A fitted model's guesses for known or invented materials:

ML-r2SCAN, quasi-harmonic to first order run on orthorhombic Zr7Cu10 (Cmce) finished: mean linear thermal expansion at 300 K by r2SCAN = 10.5 10⁻⁶/K